Values estimated by a neural network for known or invented materials (not simulated directly)

When a cubic CoSi(100) contact on orthorhombic Ba2In2O5(100) is calculated with ML-r²SCAN+rVV10 with HSE06 band edges (remark: this method failed a lab check), the Schottky barrier height for electrons is 0.8 eV.
We ran ML-r²SCAN on a dilute Al dopant in face-centered cubic Pd and found that its heat of solution with respect to the pure elemental solute is -2.7 eV.